Learned estimates of DFT results for materials that may not exist (not simulated directly)

| crystal | method | remark | work of separation [J/m²] |
|---|---|---|---|
| SrCO3(001) (Pnma)/BaMg2Bi2(10-11) (P-3m1) junction | ML-r2SCAN+rVV10 | this method failed a lab check | 0.66 |
| R3c LiTaO3(11-20) on P42/mnm SnO2(100) | ML-r2SCAN+rVV10 | this method failed a lab check | 2.72 |
| LaCuO2(01-12) (R-3m)/NiB(010) (Cmcm) junction | ML-r2SCAN+rVV10 | this method failed a lab check | 1.22 |
| Fd-3m ZnGa2O4(100) on Im-3m Ta(110) | ML-r2SCAN+rVV10 | this method failed a lab check | 3.78 |
| Fd-3m LaRu2(110) on Fm-3m MgO(100) | ML-r2SCAN+rVV10 | this method failed a lab check | 1.08 |
| Al(100) (Fm-3m)/Fe(110) (Im-3m) junction | ML-r2SCAN+rVV10 | this method failed a lab check | 3.93 |
| PtCoO2(0001) (R-3m)/CaCl2(010) (Pnnm) junction | ML-r2SCAN+rVV10 | this method failed a lab check | 1.43 |
| KNdTe2(0001) (R-3m)/In6WO12(0001) (R-3) junction | ML-r2SCAN+rVV10 | this method failed a lab check | 0.36 |
| Ga2O3(0001) (R-3c)/Ge(100) (Fd-3m) junction | ML-r2SCAN+rVV10 | this method failed a lab check | 1.16 |
| V2O5(001) (P21/m)/SnO2(100) (P42/mnm) junction | ML-r2SCAN+rVV10 | this method failed a lab check | 0.27 |
| HfSi(110) (Pnma)/NiTe2(0001) (P-3m1) junction | ML-r2SCAN+rVV10 | this method failed a lab check | 1.44 |
| MgO(100) (Fm-3m)/TiSi(210) (Pnma) junction | ML-r2SCAN+rVV10 | this method failed a lab check | 0.86 |
| NaInS2(10-14) (R-3m)/AlInN2(110) (Pmc21) [wurtzite (10-10)] junction | ML-r2SCAN+rVV10 | this method failed a lab check | 1.17 |
| CaO2H2(0001) (P-3m1)/BeTe(100) (F-43m) junction | ML-r2SCAN+rVV10 | this method failed a lab check | 0.87 |
| Si2N2O(110) (Cmc21)/WC(10-10) (P-6m2) junction | ML-r2SCAN+rVV10 | this method failed a lab check | 1.91 |
| Pbcn AlTaO4(001) on F-43m InP(110), fit 3 | ML-r2SCAN+rVV10 | this method failed a lab check | 0.47 |